| formula | functional | remark | n-type Schottky barrier [eV] |
|---|---|---|---|
| Co2Si on ZnO(000-1) | ML-r2SCAN with HSE06 band edges | this method failed a lab check | -0.1 |
| TaMoN deposited on 6H-SiC(000-1) | ML-r2SCAN with HSE06 band edges | this method failed a lab check | 1.1 |